Estimated by a model fitted to DFT

Ho (0001) [P63/mmc]/NiSb (0001) [P63/mmc] junction; ML-predicted r2SCAN+rVV10; work of separation 3.64 J/m^2
Au (111) [Fm-3m]/GaAs (111)B [F-43m] junction; ML-predicted r2SCAN+rVV10 (remark: this method failed a lab check: work of separation); work of separation 1.79 J/m^2
FePt (100) [P4/mmm]/Ru2Si (100) [Pnma] junction; ML-predicted r2SCAN+rVV10; work of separation 5.2 J/m^2
K2S (111) [Fm-3m]/ThO2 (111) [Fm-3m] junction; ML-predicted r2SCAN+rVV10; work of separation 0.26 J/m^2
PtS (101) [P42/mmc]/CaO (100) [Fm-3m] junction; ML-predicted r2SCAN+rVV10; work of separation 0.75 J/m^2
V3Sn (100) [Pm-3n]/Nb5Ge3 (110) [I4/mcm] junction; ML-predicted r2SCAN+rVV10; work of separation 4.04 J/m^2
Mg (0001) in contact with WO3 (−101); ML-predicted r2SCAN+rVV10 (remark: this method failed a lab check: a work of adhesion's change between two substrates); work of separation 1.66 J/m^2
LaSn3 (100) [Pm-3m]/Ba3In2O6 (001) [I4/mmm] junction; ML-predicted r2SCAN+rVV10 (remark: this method failed a lab check: work of separation); work of separation 1.13 J/m^2
I4/m Hf5Te4(110) on F-43m LuNiSb(110); ML-predicted r2SCAN+rVV10 (remark: this method failed a lab check: work of separation); work of separation 1.36 J/m^2
LaCuOS (001) [P4/nmm]/InAs (100) [F-43m] junction; ML-predicted r2SCAN+rVV10; work of separation 1.45 J/m^2
Ag (001) in contact with NbSi2 (0001); ML-predicted r2SCAN+rVV10 (remark: this method has passed no lab check, and failed one on pairs that react); work of separation 2.31 J/m^2
P-3m1 Ni2In3(01-11) on P-4m2 HgCdTe2(001) [zincblende (100)]; ML-predicted r2SCAN+rVV10 (remark: this method failed a lab check: work of separation); work of separation 0.93 J/m^2
Fm-3m ZrB12(100) on Fm-3m CdO(100); ML-predicted r2SCAN+rVV10 (remark: this method failed a lab check: work of separation); work of separation 1.84 J/m^2
Co2FeAl (110) [Fm-3m]/Pd2B (010) [Pnnm] junction; ML-predicted r2SCAN+rVV10; work of separation 3.46 J/m^2
CoAl(110) on AlF3(01−12) (rhombohedral trifluoride structure); ML-predicted r2SCAN+rVV10 (remark: this method failed a lab check: a work of adhesion's change between two substrates); work of separation 0.45 J/m^2
BaGeF6 (11-20) [R-3m]/PtO2 (110) [Pnnm] junction; ML-predicted r2SCAN+rVV10; work of separation 0.93 J/m^2
Ti8C5 (01-12) [R-3m]/CoB (110) [Pnma] junction; ML-predicted r2SCAN+rVV10; work of separation 4.4 J/m^2
Fm-3m InTe(111) on R3m InGaZnO4(11-20); ML-predicted r2SCAN+rVV10 (remark: this method failed a lab check: work of separation); work of separation 0.88 J/m^2
Pm-3m TmAu(100) on Fm-3m HoN(100); ML-predicted r2SCAN+rVV10 (remark: this method failed a lab check: work of separation); work of separation 2.62 J/m^2
LuS (100) [Fm-3m]/K (111) [Im-3m] junction; ML-predicted r2SCAN+rVV10; work of separation 0.3 J/m^2
Co (0001) in contact with WO2 (100); ML-predicted r2SCAN+rVV10 (remark: this method has passed no lab check, and failed one on pairs that react); work of separation 2.25 J/m^2
PdHg (111) [P4/mmm]/Cs (100) [Im-3m] junction; ML-predicted r2SCAN+rVV10; work of separation 1.33 J/m^2
SiTe2 (10-10) [P-3m1]/Ag2BaS2 (0001) [P-3m1] junction; ML-predicted r2SCAN+rVV10 (remark: this method failed a lab check: work of separation); work of separation 0.43 J/m^2
ZnS (110) [F-43m]/LaFeO3 (100) [Pnma] junction; ML-predicted r2SCAN+rVV10; work of separation 1.24 J/m^2
Zr (0001) [P63/mmc]/NaI (100) [Fm-3m] junction; ML-predicted r2SCAN+rVV10 (remark: this method failed a lab check: work of separation); work of separation 0.62 J/m^2
MgGeAs2 (110) [I-42d]/MgGeP2 (110) [I-42d] junction; ML-predicted r2SCAN+rVV10; work of separation 1.59 J/m^2
Pd (111) [Fm-3m]/ScPt3 (100) [Pm-3m] junction; ML-predicted r2SCAN+rVV10; work of separation 4.21 J/m^2
SrPd2 (111) [Fd-3m]/MgF2 (101) [P42/mnm] junction; ML-predicted r2SCAN+rVV10 (remark: this method failed a lab check: work of separation); work of separation 0.8 J/m^2
FeSn (10-10) [P6/mmm]/Cu3Al (100) [Pmmn] junction; ML-predicted r2SCAN+rVV10; work of separation 2.41 J/m^2
YGe3 (010) [Cmcm]/TlBr (110) [Pm-3m] junction; ML-predicted r2SCAN+rVV10 (remark: this method failed a lab check: work of separation); work of separation 1.13 J/m^2
CuSbS2 (001) [Pnma]/Zr3GeO8 (101) [I-42m] junction; ML-predicted r2SCAN+rVV10; work of separation 0.98 J/m^2
Pt3Ge2 (101) [Pnma]/SiO2 (100) [I-42d] junction; ML-predicted r2SCAN+rVV10 (remark: this method failed a lab check: work of separation); work of separation 1.61 J/m^2